formula; space group; system; functional; remark; result
amorphous Si56C24Ir15B5 at 2.530 g/cm³; -; -; ML-r2SCAN+rVV10; a learned potential made the glass; formation energy 0.02 eV/atom
Sn₃La₂NpTe₆; C2/m; -; ML-r2SCAN+rVV10; -; hole mass 0.40 m_e
Cs₂CaTl₂CdAu₂Br₁₂; P1̄; -; ML-r2SCAN+U+rVV10; -; mean electron mass 1.56 electron masses
amorphous Y48Al26Si26 oxide; -; -; ML-r2SCAN; a learned potential made the glass; formation energy -3.42 eV/atom
Al₀.₄₃₇₅Ga₀.₅₆₂₅P₀.₆₈₇₅Sb₀.₃₁₂₅/Ga₀.₆₂₅In₀.₃₇₅P heterojunction (substrate: GaAs(001)); -; -; ML-HSE06 + spin-orbit coupling; this method failed a lab check; electron barrier from the first layer into the second 0.01 eV
AgZnBSe₃; Pna2₁; Ag monovacancy, at the allowed chemical potentials that minimize its formation energy; ML-r2SCAN+rVV10 with HSE06 band edges; further charges may be stable; formation energy with Fermi level in mid gap -0.38 eV
(221̄) Co₂SiO₅ surface; C2/c; -; ML-r2SCAN; -; surface energy 1.49 J/m²
monolayer WSi₂N₄ in contact with Td-MoTe₂; -; -; ML-r2SCAN+rVV10 with HSE06 band edges; this method failed a lab check; electron barrier 1.68 eV
(001) LaCoSi surface; P4/nmm; -; ML-r2SCAN+rVV10; -; surface energy 0.49 J/m²
glassy Fe₂₈Te₁₁Se₆₁ (at.%); -; -; ML-r2SCAN+rVV10; a learned potential made the glass; formation energy -0.21 eV/atom
Ba₆RhPdAu; P3̄1c; -; ML-r2SCAN; -; plasma frequency 1.89 eV
(101̄) Ag₅Au₄Ga surface; P1̄; -; ML-r2SCAN; -; work function 4.56 eV